C4H5N2SF (Cmcm) / ML-r2SCAN+rVV10 / hole effective mass: 2.75 mₑ